According to ML-r²SCAN, NaZn(HSeO3)2Cl (P2/c) (at 300 K) has a lattice thermal diffusivity of 0.66 mm²/s. According to ML-r2SCAN+rVV10, Al$_2$InMg$_3$Na$_3$Te$_9$ (Cm) (300 K) has a lattice thermal diffusivity of 0.58 mm²/s. According to ML-r²SCAN, La$_2$O$_4$Sr (Fd-3m) (300 K) has a lattice thermal diffusivity of 4.5 mm²/s. At the ML-r²SCAN level, CK$_2$Li$_2$O$_{13}$Y$_6$ (P-1) (300 K) shows a lattice thermal diffusivity of 1.20 mm²/s. At the ML-r²SCAN level, LiO$_{12}$SbTe$_3$ (P2) (300 K) shows a lattice thermal diffusivity of 3.21 mm²/s. At the ML-r2SCAN+rVV10 level, MgSnSb2 (I-42d) (at 300 K) shows a lattice thermal diffusivity of 6.8 mm²/s. According to ML-r2SCAN+U, MnO$_6$Si$_2$Sr (C2/c) (300 K) has a lattice thermal diffusivity of 2.01 mm²/s. At the ML-r²SCAN level, Mg$_2$S$_3$Sn (P-3m1) (300 K) shows a lattice thermal diffusivity of 1.03 mm²/s. According to ML-r²SCAN, AuEu$_3$O$_6$ (R-3) (300 K) has a lattice thermal diffusivity of 3.09 mm²/s. According to ML-r²SCAN, Cr$_3$O$_{12}$Y$_2$ (Pba2) (300 K) has a lattice thermal diffusivity of 0.52 mm²/s. According to ML-r2SCAN+rVV10, S$_4$Te$_2$W (Pnma) (300 K) has a lattice thermal diffusivity of 1.14 mm²/s. At the ML-r²SCAN level, RbS$_2$Sc (R-3m) (300 K) shows a lattice thermal diffusivity of 2.81 mm²/s.